Within ML-r²SCAN+rVV10 with HSE06 band edges, SrAgP(0001) (P63/mmc) with a Ni2Si(001) (Pnma) overlayer, lattice match 3 (remark: this method failed a lab check) is found to have an electron barrier of 1.03 eV.

Ti2HfScC4 (space group P2/m) was studied in ML-r²SCAN, where its bulk modulus equals 231 GPa.